GdMg2 (1 1 1) (Fd-3m) by ML-DFT (r2SCAN) → surface energy σ 0.95 J/m^2
Ra2MgS3 (Pnma), Mg migration by the interstitial mechanism, charge: 2, path: the easiest by ML-HSE06 on a learned potential's paths → migration energy 0.74 eV
I4/mmm WSi2(110) on Pnma Sb2S3(100) by ML-r2SCAN+rVV10 with HSE06 band edges (remark: this method failed a lab check) → barrier height Φ_Bn 0.71 eV
3C-SiC (110) covered by PtGe by ML-DFT (r2SCAN) → specific interfacial energy 1.60 J/m^2
Tl(0001) on LaScO3(001) (orthorhombic perovskite structure) by ML-r2SCAN+rVV10 with HSE06 band edges → barrier height Φ_Bn 2.41 eV
BeAlVO4 (R-3m), at 300 K by ML-DFT (r2SCAN) → isotope-pure lattice thermal conductivity (LTC) 38 W/m-K
CaMnFe3CoAs3 (P1) by ML-DFT (r2SCAN) → ΔE_f -0.39 eV atom⁻¹
TiZnSb (1 0 2) (P4/nmm) by ML-DFT (r2SCAN) → surface energy σ 0.95 J/m^2